ML-r2SCAN gives a dilute solid solution of boron in Cu a dissolution energy from the elemental solute of 1.22 eV.
ML-r2SCAN predicts that a dilute solid solution of bismuth in Ir (space group Fm-3m, No. 225) has a dissolution energy from the elemental solute of 2.98 eV.